compound & method & remark & Young's modulus E [GPa] \\
\hline
amorphous Al69Ni31 oxide & ML-r2SCAN+rVV10 & a learned potential made the glass & 146 \\
a-Mg-Bi-O (cation ratio Mg:Bi = 61:39) & ML-r2SCAN+rVV10 & a learned potential made the glass & 75 \\
amorphous Se84Ca16 oxynitride with 50% N & ML-r2SCAN+rVV10 & a learned potential made the glass & 35.7 \\
amorphous Mg86W14 oxide & ML-r2SCAN+rVV10 & a learned potential made the glass & 112 \\
a-Si-La-Zr-O (cation ratio Si:La:Zr = 64:30:6) & ML-r2SCAN+rVV10 & a learned potential made the glass & 73 \\
Co-Ge-P metallic glass (6 at.% Ge and 6 at.% P, balance Co) & ML-r²SCAN & a learned potential made the glass; the modulus is about 15% above a fully relaxed glass's & 152 \\
a-Sn-Zn-In-Zr-O (cation ratio Sn:Zn:In:Zr = 52:29:12:7) & ML-r2SCAN+rVV10 & a learned potential made the glass & 119 \\
a-Mg-Al-Hf-O (cation ratio Mg:Al:Hf = 56:28:16) & ML-r2SCAN+rVV10 & a learned potential made the glass & 136 \\
amorphous Ti17Ge14Si9Te60 & ML-r2SCAN+rVV10 & a learned potential made the glass & 26.0 \\
a-Se-As-Sb (28 at.% As and 27 at.% Sb, balance Se) & ML-r2SCAN+rVV10 & a learned potential made the glass & 19.7 \\
a-Si-Ta-O (cation ratio Si:Ta = 64:36) & ML-r2SCAN+rVV10 & a learned potential made the glass & 69 \\
amorphous Co71Si23Sc6 & ML-r²SCAN & a learned potential made the glass; the modulus is about 15% above a fully relaxed glass's & 164 \\